Estimates for ideal, clean interfaces

estimated r²SCAN+rVV10 run on P4/mmm FePd(101) on P4/mmm TaRu(101) finished: work of separation = 4.17 J/m²
estimated r²SCAN+rVV10 run on Fm-3m Rh(111) on P42/mbc SeO2(100) (remark: this method failed a lab check: work of separation) finished: work of separation = 0.92 J/m²
estimated r²SCAN+rVV10 run on Pnma YF3(101) on P-3m1 CaMg2As2(10-11) finished: work of separation = 0.65 J/m²
estimated r²SCAN+rVV10 run on LuPd (110) (Pm-3m) on an Ag (111) (Fm-3m) substrate finished: work of separation = 2.3 J/m²
estimated r²SCAN+rVV10 run on Pm-3m YB6(110) on Cmcm YGe(001) finished: work of separation = 2.6 J/m²
estimated r²SCAN+rVV10 run on Ti4O5 (101) (I4/m) on a Hf2S (10-10) (P6_3/mmc) substrate finished: work of separation = 2.65 J/m²
estimated r²SCAN+rVV10 run on ZrO2 (001) (P4_2/nmc) on a SrMg2N2 (10-11) (P-3m1) substrate finished: work of separation = 1.14 J/m²
estimated r²SCAN+rVV10 run on MgAu (111) (Pm-3m) on a Li2Te (111) (Fm-3m) substrate (remark: this method failed a lab check: work of separation) finished: work of separation = 0.94 J/m²
estimated r²SCAN+rVV10 run on TiRe (110) (Pm-3m) on a CuGaS2 (110) (I-42d) substrate (remark: this method failed a lab check: work of separation) finished: work of separation = 2.76 J/m²
estimated r²SCAN+rVV10 run on Fm-3m Au(111) on Pnma NiSi(001) finished: work of separation = 2.61 J/m²
estimated r²SCAN+rVV10 run on TiSi (110) (Pnma) on a MoP (10-10) (P-6m2) substrate finished: work of separation = 2.69 J/m²
estimated r²SCAN+rVV10 run on P4/mmm BaNb4O6(001) on P6/mmm YCu5(0001) finished: work of separation = 2.22 J/m²
estimated r²SCAN+rVV10 run on Rh2S3 (001) (Pbcn) on a CuGaO2 (01-12) (R-3m) substrate finished: work of separation = 0.89 J/m²
estimated r²SCAN+rVV10 run on NiB (010) (Cmcm) on a TiAl (001) (P4/mmm) substrate finished: work of separation = 4.53 J/m²
estimated r²SCAN+rVV10 run on P4/mbm Nb3B2(111) on Fd-3m Ge(111) (remark: this method failed a lab check: work of separation) finished: work of separation = 3.03 J/m²
estimated r²SCAN+rVV10 run on Sc5Si3 (0001) (P6_3/mcm) on a BaO2H2 (001) (P2_1/c) substrate (remark: this method failed a lab check: work of separation) finished: work of separation = 1.7 J/m²
estimated r²SCAN+rVV10 run on TiAl (110) (P4/mmm) on a Sb2Se3 (100) (Pnma) substrate (remark: this method failed a lab check: work of separation) finished: work of separation = 1.57 J/m²
estimated r²SCAN+rVV10 run on Fe3Al (100) (Fm-3m) on a Ti5Si4 (001) (P4_12_12) substrate finished: work of separation = 4.32 J/m²
estimated r²SCAN+rVV10 run on Ta-ended Ta2B (001)/Mg (0001) interface (remark: this method has passed no lab check, and failed one on pairs that react) finished: work of separation = 2.44 J/m²
estimated r²SCAN+rVV10 run on GaN (110) (F-43m) on a KCl (110) (Fm-3m) substrate finished: work of separation = 0.72 J/m²
estimated r²SCAN+rVV10 run on α-cristobalite-type SiO2 (001)/Ru (0001) interface (remark: this method failed a lab check: a work of adhesion's change between two substrates) finished: work of separation = 2.11 J/m²
estimated r²SCAN+rVV10 run on Zn (10-10) (P6_3/mmc) on a V6Si5 (011) (Ibam) substrate finished: work of separation = 2.67 J/m²
estimated r²SCAN+rVV10 run on Ba4As2O (110) (I4/mmm) on a BiF3 (100) (Pnma) substrate finished: work of separation = 1.27 J/m²
estimated r²SCAN+rVV10 run on PtSi (011) (Pnma) on a NaH (100) (Fm-3m) substrate (remark: this method failed a lab check: work of separation) finished: work of separation = 1.09 J/m²